Estimated by a model fitted to DFT

baddeleyite-type hafnium oxide, Br at the O position next to Ta at the Hf position (Br$_{O}$–Ta$_{Hf}$) by surrogate DFT-HSE06 (remark: shallow levels aren't counted) => transition level ε(2+/+) measured down from the CBM 1.63 eV